Estimates, from a fitted model

Columns: ML-estimated band gap [eV]; ML-estimated Knoop hardness [GPa]; ML-estimated bulk modulus B [GPa]; ML-estimated ΔH_f [eV/atom]; ML-estimated Debye temperature [K]
Zn0.56Mg0.44Ga2O4, 4.7 12 190 -2.3 563
Cs2HgSe8, 1.9 0.75 15.0 -0.49 135
La3GaCuS7, 2.5 4.4 64 -1.9 289
Mg3Sb1.8Bi0.2, 0.58 0.63 40.2 -0.48 219
BeMgSi2P4, 2.2 10 90 -0.48 534
Cu1.85Ag0.08Zn0.98Si1.03Se4, 2.2 3.1 73 -0.52 267
CoH2Se2, 2.0 2.0 23.5 -0.21 209
Ca2AgAs3, 0.69 2.9 56 -0.8 266
GaSb0.97Bi0.03, 0.59 4.2 56 -0.21 265
Cs2CoI4, 2.9 0.66 10.0 -1.2 98.7
SrMnH9, 2.7 2.3 32.3 -0.16 434
Cs6Sn2Se7, 2.4 0.80 14.1 -1.2 122
CsCuSe3Sn, 1.2 1.3 22.5 -0.72 160
AlHg2NF4, 3.4 2.5 53 -1.9 220
Sr2Li3Fe5O11, 2.1 5.2 106 -2.1 472
TlV3S2O12 (space group #173), 1.8 4.9 48.7 -2.0 374
Tl3Nb2SnSe12, 1.1 1.3 25.1 -0.51 155
Rb2Ge3Al6S0.42Se13.58, 2.5 2.6 23.2 -0.9 202
As1.7Sb0.3O5, 3.9 5.7 63 -1.4 412
ZnH2C2IN3 (space group #14), 4.1 1.7 14.0 -0.03 198
Gd0.4Fe0.6BrO, 2.2 2.9 35.7 -2.0 220
Zn0.45In0.55S, 2.3 2.3 50 -0.76 253
SrIn3AsSe4, 1.6 2.6 33.7 -0.9 195
Zn0.902Cd0.1Te0.97Sb0.028, 2.1 1.3 48.4 -0.57 218
Al0.6CdBi0.4ClO2, 3.4 2.8 59 -1.9 262
Sm3GaFeO7, 2.3 8 149 -3.1 395
K2SnAu1.8Sb0.2S4, 2.6 1.1 18.3 -0.72 151
Cd2PtI4 (space group #121), 2.2 0.9 18.8 -0.60 113
Rb2Cd3Hg6Te10, 0.9 0.65 24.4 -0.42 123
SrB2Se4, 2.9 2.6 33.7 -0.8 226
Cd0.9Ga0.1Te, 1.4 1.0 41.0 -0.49 164
Cl1.4I0.6O7, 4.1 1.1 13.5 -0.10 212